InO(OH) (space group Pmn21)
functional: ML-r2SCAN meta-GGA
r2SCAN-BTE orientationally averaged lattice thermal conductivity at 300 K in the isotopically pure limit: 18.4 W/m-K

CuTa2O6 (space group P-1), at 300 K
functional: ML-r2SCAN meta-GGA
κ_lat without phonon-isotope scattering: 10.1 W/m-K

Y2ZnIn8S16 (space group P1, No. 1), at 300 kelvin
functional: ML-r2SCAN meta-GGA
κ_lat without phonon-isotope scattering: 1.35 W/m-K

Ce6TiBe4S3N10 (space group P-3m1, No. 164)
functional: ML-r2SCAN+rVV10
r2SCAN-BTE orientationally averaged lattice thermal conductivity at 300 K in the isotopically pure limit: 7.3 W/m-K

Na4Cu2SbAs (space group Amm2, No. 38), at 300 kelvin
functional: ML-r2SCAN+rVV10
κ_lat without phonon-isotope scattering: 1.43 W/m-K

Mg2NbN3 (space group Imm2, No. 44), at 300 kelvin
functional: ML-r2SCAN meta-GGA
κ_lat without phonon-isotope scattering: 30.6 W/m-K

Ga2HgS4 (space group P-3m1, No. 164)
functional: ML-r2SCAN+rVV10
r2SCAN-BTE orientationally averaged lattice thermal conductivity at 300 K in the isotopically pure limit: 4.2 W/m-K

CSiS (space group Pca21), at 300 K
functional: ML-r2SCAN meta-GGA
κ_lat without phonon-isotope scattering: 77 W/m-K

In3GaSb2P2 (space group P2_1, No. 4)
functional: ML-r2SCAN+rVV10
r2SCAN-BTE orientationally averaged lattice thermal conductivity at 300 K in the isotopically pure limit: 12.6 W/m-K

Y3Ag3Bi4Te8Pb6 (space group Cm, No. 8), temperature: 300
functional: ML-r2SCAN+rVV10
r2SCAN-BTE orientationally averaged lattice thermal conductivity at 300 K in the isotopically pure limit: 0.56 W/m-K

Ac4ZrCO10 (space group Imm2), at 300 K
functional: ML-r2SCAN meta-GGA
κ_lat without phonon-isotope scattering: 2.11 W/m-K

AsCrO4 (space group P2/c, No. 13), at 300 kelvin
functional: ML-r2SCAN meta-GGA
κ_lat without phonon-isotope scattering: 27.1 W/m-K

NaCoSn2O6 (space group P1, No. 1), temperature: 300
functional: ML-r2SCAN meta-GGA
r2SCAN-BTE orientationally averaged lattice thermal conductivity at 300 K in the isotopically pure limit: 7.6 W/m-K

RbBaH3 (space group Pm-3m, No. 221), at 300 kelvin
functional: ML-r2SCAN meta-GGA
κ_lat without phonon-isotope scattering: 3.5 W/m-K

COTe (space group P4/nmm, No. 129), at 300 kelvin
functional: ML-r2SCAN+rVV10
κ_lat without phonon-isotope scattering: 6.9 W/m-K

HoPSe (space group Pnma, No. 62), at 300 kelvin
functional: ML-r2SCAN meta-GGA
κ_lat without phonon-isotope scattering: 6.2 W/m-K